# Machine-learning estimates (not first-principles results)

With ML-r2SCAN+rVV10 with HSE06 band edges, we obtain for the SrTl (110) [Pm-3m]/InSe (0001) [P-6m2] contact (remark: this method failed a lab check) an electron Schottky barrier of 0.10 eV.
With ML-r2SCAN+rVV10, we obtain for amorphous Si22.1B7.8Y5.7O64.4 (remark: a learned potential made the glass) an elastic modulus (E) of 61 GPa.
With ML-DFT-r2SCAN, we obtain for PrB5O8 [P4/m, #83] (remark: 4f levels left out) a predicted band gap of 4.25 eV.
With ML-r2SCAN+rVV10, we obtain for the (10-10) surface plane of ZnMoC2 [P6_3mc, #186] a surface energy per unit area of 1.86 J m⁻².
Calculations on Zn0.875Mg0.125S0.0625Se0.9375/GaP0.5Sb0.5 on GaAs(001) with ML-HSE06 + spin-orbit coupling (remark: this method failed a lab check) yield a VBO (Zn0.875Mg0.125S0.0625Se0.9375 − GaP0.5Sb0.5) of -1.44 eV.
Calculations on the (100) surface plane of In5Ga2Sn4 [P2/m, #10] with ML-DFT-r2SCAN yield a r²SCAN ΔE_ads(H) of 0.42 eV.
With ML-r2SCAN+rVV10 with HSE06 band edges, we obtain for a Pt3Sn (111) contact to single-layer PbI2 (remark: this method failed a lab check) an electron Schottky barrier of 0.56 eV.
Calculations on ZrNb2C3 [P-3m1, #164] with ML-DFT-r2SCAN yield a shear modulus of 205 GPa.
Calculations on a Sr (0001) [P6_3/mmc]/Ba3SnO (110) [Pm-3m] stack with ML-r2SCAN+rVV10 (remark: this method failed a lab check) yield a work of separation W_sep of 0.54 J m⁻².
Calculations on GdBiS3 [R3c, #161] with ML-r2SCANh yield a static dielectric constant κ of 30.8.
Calculations on LiCl (100) [Fm-3m] grown on In2S3 (001) [I4_1/amd] with ML-r2SCAN+rVV10 with HSE06 band edges yield a VBO (LiCl − In2S3) of -1.58 eV.
With ML-r2SCAN+rVV10, we obtain for Ca4AsBr5 [C2/m, #12] a valence-band hole effective mass of 0.89 m_e.
Calculations on (NH4)2MoO4 [C2/m, #12] with ML-r2SCAN+rVV10 yield a valence-band hole effective mass of 7.5 m_e.
Calculations on the interface between largely disordered AlNb and HfO2, interfacial oxygen 4.5 nm⁻² with ML-DFT-r2SCAN (remark: a learned potential made the glass; this method failed a lab check) yield a gate electrode EWF of 3.86 eV.
With ML-DFT-r2SCAN, we obtain for Zr/Ba site exchange in Ba3Zr2O7 [I4/mmm, #139] (charge: 0) an energy cost of swapping two nearby atoms of 4.68 eV.
Calculations on Ca3Ni2Ge4O12 [Fddd] with ML-r2SCAN+U yield a conduction-band effective mass of 0.51 m_e.